Estimates, from a fitted model

ML-estimated band gap energy [electron-volts]:
Cs1.94Tl0.06TiAg2S4 = 2.38
Ba0.03Ca2.97PN = 1.63
RbDy0.2Er0.8SiS4 = 3.38
La0.9Dy0.1As = 0.39
CrFe2P3O12 = 2.35
orthorhombic Sr4V1.95Pd0.05Si6O21 [Fdd2] = 3.08
LaAlTeO6 = 4.95
RbCu2SbSe4 = 1.28